{"formula": "Ag3P2O7", "sg": "P1", "xc": "ML-r²SCAN", "predicted band gap with spin-orbit coupling [eV]": 0.32}